Machine-learning estimates, not calculations

- w-AlN, Sn on the Al sublattice as a nearest neighbour of Li at an interstitial site: ML-predicted HSE06 binding energy for E_F pinned at the valence band's top -0.5 eV
- diamond, interstitial Na next to an interstitial C atom: ML-estimated HSE06 binding energy (positive if they attract) (C_i(0) + Na_i(+1) → C_i–Na_i(+1)) 1.38 eV
- theta-Al2O3, Y-on-Al substitution and Si occupying one Al site on neighbouring sites: surrogate HSE06 neutral-state association energy 0.28 eV
- rutile SnO2, complex of a Si atom occupying a Sn site and a V_O vacancy: ML-HSE06 binding energy (Fermi level at the valence band's top) 0.37 eV
- 4H-silicon carbide in P6$_{3}$mc, Sn substitutional on Si complexed with a vanadium substitutional on Si: ML-predicted DFT-HSE06 E$_{b}$ for ($\mathrm{Sn_{Si}}$-$\mathrm{vanadium_{Si}}$)$^{0}$ formed from $\mathrm{Sn_{Si}}^{0}$ + $\mathrm{vanadium_{Si}}^{0}$ (positive means attraction) 0.09 eV
- zinc-blende ZnSe in F-43m, P at a Se site paired with a vacancy on the Zn site: ML-HSE06 (remark: shallow levels aren't counted) transition level above valence band (+1/-1) 0.72 eV
- hexagonal GaN, F-on-N substitution with interstitial Co as its nearest neighbour: estimated HSE06 (remark: shallow levels aren't counted) +4/+3 charge-state transition energy above the VBM 0.56 eV
- baddeleyite-type hafnium(IV) oxide, complex of a sulfur substitutional on oxygen and vanadium in an interstitial position: ML-estimated HSE06 hybrid DFT binding energy (positive if they attract) (Fermi level at mid-gap) 0.34 eV
- c-BN, Al on B's site next to Hf on B's site: estimated HSE06 (remark: shallow levels aren't counted) transition level above valence band (+1/0) 4.71 eV
- diamond cubic Si, Mg at a site normally held by Si with Zn substituting for Si as its nearest neighbour: ML-HSE06 binding energy (attraction positive) for Mg_Si(-1) + Zn_Si(-1) → Mg_Si–Zn_Si(-2) 1.34 eV
- bixbyite Sc2O3, nitrogen on the oxygen site beside molybdenum in place of one scandium atom: surrogate HSE06 fixed-charge binding energy (q = +2) 1.6 eV
- alpha-quartz GeO2, nearest-neighbor pair of substitutional S on the O sublattice and Al in place of one Ge atom: surrogate HSE06 (remark: shallow levels aren't counted) transition level above valence band (+1/0) 2.22 eV
- rock-salt MgO, F on O's site next to interstitial Na: ML-HSE06 (remark: shallow levels aren't counted) transition level for +2/0 relative to the VBM 6.13 eV
- alpha-quartz SiO2 in P3221, Be on the Si sublattice and one Be atom in place of a host Si atom on neighbouring sites: ML-estimated HSE06 binding energy of the -3 complex -0.93 eV
- fluorite CaF2, O atom occupying a F site beside a Ga atom occupying a Ca site: ML-estimated HSE06 fixed-charge binding energy for Ga_Ca(+1) + O_F(0) → Ga_Ca–O_F(+1) 0.58 eV
- wurtzite ZnO, complex of a N_O substitution and S at an O site: surrogate HSE06 energy gain upon N_O(-1) + S_O(0) → N_O–S_O(-1) -0.02 eV
- tetragonal SrTiO3 in I4/mcm, Sn substituting for Ti as a nearest neighbour of the Te-on-O substitution: ML-predicted HSE06 binding energy (positive if they attract) (Sn_Ti(0) + Te_O(+4) → Sn_Ti–Te_O(+4)) -0.01 eV
- rhombohedral LaAlO3 in R-3c, Ba on La's site next to interstitial Li: estimated HSE06 pair binding energy at total charge +1 0.07 eV
- In0.5Ga0.5As, with In and Ga in alternate (001) planes (the real alloy is mostly random), Te_As-K_i pair: surrogate HSE06 E_B (neutral) -0.31 eV
- anatase TiO2 in I41/amd, P-on-O substitution adjacent to F substituting for O: estimated HSE06 (remark: shallow levels aren't counted) transition level for +6/0 relative to the VBM 2.56 eV
- zinc-blende GaAs, tungsten at a gallium site next to a Ni_i interstitial: surrogate HSE06 (remark: shallow levels aren't counted) 0/-1 thermodynamic level (from VBM) 1.23 eV
- zinc-blende ZnS, Ge_Zn-Zn_i pair: surrogate HSE06 (remark: shallow levels aren't counted) +4/+2 thermodynamic level below the CBM 2.9 eV
- beta-Si3N4 in P63/m, nearest-neighbour pair of Ag at a site normally held by Si and the Zn-on-Si substitution: ML-predicted HSE06 binding energy in the neutral charge state 0.83 eV
- hexagonal La2O3, Si_La substitutional defect with Te substituting for O as its nearest neighbour: ML-estimated HSE06 binding energy evaluated at mid-gap 1.46 eV